Surrogate-model predictions

Formula; System; Functional; Complex binding energy for total charge 0 [eV]
rutile GeO2; Cl atom at an interstitial site beside a La_Ge substitution; estimated HSE06; 0.99